Estimates from a network trained on simulations

## Sr2Hf7O16 (strontium hafnium oxide) (#148), (11-23)-oriented surface
ML-r2SCAN results
ionization potential (IP): 6.51 eV

## NaNbS6 (sodium niobium sulfide) (#9), (010)-oriented surface
ML-r2SCAN results
ionization potential (IP): 5.17 eV

## AuK4Na2O10SnTl3 (#1), (011)-oriented surface
ML-r2SCAN results
ionization potential (IP): 3.93 eV

## Zr2O(PO4)2 (C2/m), (10-1) surface
ML-r2SCAN results
ionization potential (IP): 7.24 eV

## SbOF2 (Fddd), (010) surface
ML-r²SCAN+rVV10 results
ionization potential (IP): 7.53 eV

## TlDyTe2 (thallium dysprosium telluride) (#166), (0001)-oriented surface
ML-r²SCAN+rVV10 results
remark: 4f levels left out
ionization potential (IP): 3.78 eV

## Ca2HfO4 (Pbca), (001) surface
ML-r2SCAN results
ionization potential (IP): 4.68 eV

## F2GdS2Y (#99), (101)-oriented surface
ML-r²SCAN+rVV10 results
ionization potential (IP): 6.09 eV

## Pb4MgS5 (lead magnesium sulfide) (#166), (02-21)-oriented surface
ML-r2SCAN results
ionization potential (IP): 4.69 eV

## Ca2HfO6Si (#14), (011)-oriented surface
ML-r2SCAN results
ionization potential (IP): 5.28 eV

## Sr2Co2ScN3 (strontium cobalt scandium nitride) (#10), (201)-oriented surface
ML-r2SCAN results
ionization potential (IP): 2.58 eV

## rhodium(III) oxide(II), (100)-oriented surface
ML-r2SCAN results
ionization potential (IP): 4.74 eV

## HgPt2S3 (mercury platinum sulfide) (#164), (0001)-oriented surface
ML-r²SCAN+rVV10 results
ionization potential (IP): 5.40 eV

## Mg2ZnSe2S (Cmc21), (010) surface
ML-r²SCAN+rVV10 results
ionization potential (IP): 6.52 eV

## GdNbO4 (C2/c), (31-1) surface
ML-r2SCAN results
ionization potential (IP): 7.10 eV

## Be5N6Si2 (#15), (021)-oriented surface
ML-r2SCAN results
ionization potential (IP): 5.56 eV